Machine-learning estimates, not calculations

crystal  symmetry  case  functional  remark  result
InGaZnO4  P2/m  1NN complex of one Al atom in place of a host In atom with the Zn-on-Ga substitution, an ordered alloy  ML-estimated HSE06  shallow levels aren't counted  ε(+1/0) referenced to the valence band edge 0.17 eV
diamond-cubic Ge  Fd-3m  interstitial O atom directly beside the S-on-Ge substitution  ML-estimated HSE06  -  binding energy with pair and constituents neutral 0.62 eV
zinc-blende ZnSe  F-43m  V_Se-K_i complex  surrogate HSE06  shallow levels aren't counted  transition level above valence band (+3/+1) 0.88 eV
polar orthorhombic HfO2  -  substitutional P on the Hf site and Nb on the Hf sublattice side by side  estimated HSE06  -  binding energy for Nb_Hf(-1) + P_Hf(-1) → Nb_Hf–P_Hf(-2) 0.15 eV
diamond  -  Li-on-C substitution with Be substituting for C as its nearest neighbour  ML-estimated HSE06  -  binding energy (positive if they attract) (Be_C(-1) + Li_C(-1) → Be_C–Li_C(-2)) 3.4 eV
hexagonal La2O3  -  Cl at an interstitial site with substitutional N on the O site as its nearest neighbour  ML-HSE06  shallow levels aren't counted  transition level above valence band (+6/+5) 1.11 eV
corundum (Al2O3)  -  complex of beryllium at an aluminum site and an extra, interstitial copper atom  surrogate HSE06  -  binding energy (positive if they attract) (Be_Al(-1) + Cu_i(-1) → Be_Al–Cu_i(-2)) 0.29 eV
zinc-blende InP  -  Na_In substitution paired with Sn at an In site  ML-HSE06  shallow levels aren't counted  transition level for 0/-1 relative to the VBM 0.15 eV
rutile TiO2  -  complex of substitutional sodium on the titanium sublattice and a N_i interstitial  ML-predicted HSE06  shallow levels aren't counted  depth of the 0/-1 level below the CBM 2.47 eV
diamond cubic Si  -  Ag on the Si sublattice with Sb substituting for Si as its nearest neighbour  ML-predicted HSE06  -  binding energy (attraction positive) for Ag_Si(-2) + Sb_Si(+1) → Ag_Si–Sb_Si(-1) 1.09 eV
4H-SiC  P63mc  nearest-neighbor pair of an extra, interstitial N atom and a Bi atom occupying a Si site  surrogate HSE06  shallow levels aren't counted  +2/+1 thermodynamic level (from VBM) 0.47 eV
rutile GeO2  P42/mnm  Hf on Ge's site next to Sc on Ge's site  ML-HSE06  -  energy gain upon Hf_Ge(0) + Sc_Ge(+1) → Hf_Ge–Sc_Ge(+1) 0.3 eV
wurtzite ZnO  -  complex of Ag at a Zn site and interstitial Fe  ML-predicted HSE06  shallow levels aren't counted  transition level above valence band (+1/0) 1.94 eV
beta-Ga2O3  C2/m  Nb on Ga's site next to interstitial K  estimated HSE06  shallow levels aren't counted  ε(+3/+2) referenced to the valence band edge 2.46 eV
monoclinic ZrO2  P21/c  Fe in place of one Zr atom next to a Mo atom occupying a Zr site  estimated HSE06  shallow levels aren't counted  energy of the +1/0 transition above the valence band top 2.79 eV
wurtzite AlN  P63mc  nearest-neighbour configuration of Sn substituting for Al and the Y_Al substitutional defect  ML-HSE06  -  binding energy for Sn_Al(+1) + Y_Al(0) → Sn_Al–Y_Al(+1) -0.02 eV
HfSiO4  I41/amd  complex of Cd in place of one Hf atom and Si replacing a Hf atom  estimated HSE06  -  binding energy (positive if they attract) (Cd_Hf(0) + Si_Hf(+1) → Cd_Hf–Si_Hf(+1)) 0.85 eV
c-BN  -  complex of magnesium replacing a boron atom and tantalum replacing a boron atom  estimated HSE06  -  binding energy (positive if they attract) (Mg_B(-1) + Ta_B(+1) → Mg_B–Ta_B(0)) 1.08 eV
cubic Y2O3  Ia-3  C_Y-V_O pair  ML-HSE06  -  binding energy (positive if they attract) (Fermi level at the conduction band's bottom) 1.89 eV
zinc-blende GaP  -  Mn interstitial as a nearest neighbour of a single H interstitial  surrogate HSE06  -  energy gain upon H_i(+1) + Mn_i(+1) → H_i–Mn_i(+2) 0.21 eV
rhombohedral LaAlO3  R-3c  extra Be atom between lattice sites next to substitutional S on the O site  surrogate HSE06  -  binding energy (Fermi level at mid-gap) 0.25 eV
GaN  P63mc  mobile interstitial Cd in the +2 charge state, wurtzite  ML-r2SCAN  -  activation energy for migration 0.99 eV
zircon-type ZrSiO4  -  Hf on Si's site next to P on Si's site  surrogate HSE06  -  charge-neutral pair binding energy 0.26 eV
CdTe  F-43m  interstitial N diffusion, zinc-blende, charge 0  ML-predicted HSE06  -  migration energy 0.93 eV